single-layer MoSSe (Se side down) contacted by Sb (0001) by ML-r²SCAN+rVV10 with HSE06 band edges (remark: this method failed a lab check) -> electron Schottky barrier 0.51 eV
single-layer ZrS2 contacted by RuAl (110) by ML-r²SCAN+rVV10 with HSE06 band edges (remark: this method failed a lab check) -> electron Schottky barrier 0.57 eV
single-layer ZrSe2 contacted by Re (0001) by ML-r²SCAN+rVV10 with HSE06 band edges (remark: this method failed a lab check) -> electron Schottky barrier 0.30 eV
single-layer MoSe2 contacted by IrTe2 by ML-r²SCAN+rVV10 with HSE06 band edges (remark: this method failed a lab check) -> electron Schottky barrier 0.98 eV
monolayer ZrS3 on Cu(100) by ML-r²SCAN+rVV10 with HSE06 band edges (remark: this method failed a lab check) -> electron Schottky barrier 0.25 eV
monolayer MoSi2N4 on Cu(110) by ML-r²SCAN+rVV10 with HSE06 band edges (remark: this method failed a lab check) -> electron Schottky barrier 0.00 eV
single-layer PtS2 contacted by Cu (110) by ML-r²SCAN+rVV10 with HSE06 band edges (remark: this method failed a lab check) -> electron Schottky barrier 0.99 eV
single-layer PbI2 contacted by Zr (0001) by ML-r²SCAN+rVV10 with HSE06 band edges (remark: this method failed a lab check) -> electron Schottky barrier 1.22 eV
single-layer MoTe2 contacted by Rh (110) by ML-r²SCAN+rVV10 with HSE06 band edges (remark: this method failed a lab check) -> electron Schottky barrier 0.76 eV
single-layer Bi2Te3 contacted by NbC (100) by ML-r²SCAN+rVV10 with HSE06 band edges (remark: this method failed a lab check) -> electron Schottky barrier -0.86 eV
single-layer GaTe contacted by TaN (100) by ML-r²SCAN+rVV10 with HSE06 band edges (remark: this method failed a lab check) -> electron Schottky barrier 0.47 eV
single-layer Bi2Se3 contacted by PdTe2 by ML-r²SCAN+rVV10 with HSE06 band edges (remark: this method failed a lab check) -> electron Schottky barrier -0.56 eV